Estimated by a model fitted to DFT

Crystal; Symmetry; Case; Method; Remark; Result
Si; -; Naᵢ-V_{Si} associate; ML-HSE06; -; binding energy of the complex (positive = bound) for (V_{Si}-Naᵢ) (q = 0) formed from V_{Si} (q = -1) + Naᵢ (q = +1) 1.02 eV
o-HfO₂; #29; Sc_{Hf}-P_{Hf} associate; surrogate HSE06; -; binding energy of the complex (positive = bound) for (P_{Hf}-Sc_{Hf}) (q = +2) formed from P_{Hf} (q = +1) + Sc_{Hf} (q = +1) 0.5 eV
α-Al₂O₃; -; Li_{Al}-Ca_{Al} associate; ML-estimated HSE06; -; binding energy of the complex (positive = bound) for Fermi energy at the valence band edge 0.67 eV
ordered Hf₀.₅Zr₀.₅O₂; #7; V_{Zr}-Sr_{Hf} associate, alloy in an ordered configuration; estimated HSE06; shallow levels aren't counted; (4-/6-) transition level above the valence band 2.51 eV
SiC; F-43m; Mg migration by the vacancy mechanism, 3C, on Si's site, paired with a vacancy of Si, charge +2; ML-predicted r2SCAN; -; migration barrier 5.3 eV
AlN; -; Oᵢ-Hᵢ associate; estimated HSE06; -; binding energy of the complex (positive = bound) for neutral defects 2.04 eV
GaN; -; Cuᵢ-As_{N} associate; estimated HSE06; -; binding energy of the complex (positive = bound) for neutral defects 0.33 eV
low quartz (SiO₂); -; Sn_{Si}-Be_{Si} associate; ML-predicted HSE06; -; binding energy of the complex (positive = bound) for (Be_{Si}-Sn_{Si}) (q = -1) formed from Be_{Si} (q = -1) + Sn_{Si} (q = 0) 0.4 eV
h-BN; -; Ta_{B}-Mg_{B} associate; surrogate HSE06; -; binding energy of the complex (positive = bound) for (Mg_{B}-Ta_{B}) (q = +1) formed from Mg_{B} (q = -1) + Ta_{B} (q = +2) 2.57 eV
AlAs; F-43m; N migration by the vacancy mechanism, zinc-blende, on As's site, paired with a vacancy of As, charge +3; surrogate r2SCAN; -; migration barrier 2.21 eV
rutile SnO₂; #136; N_{O}-Fe_{Sn} associate; estimated HSE06; -; binding energy of the complex (positive = bound) for neutral defects 0.18 eV
ZnS; #216; V_{S}-mediated Si_{S} diffusion, zinc-blende, 2- charge state; ML-predicted r2SCAN; -; migration barrier 2.57 eV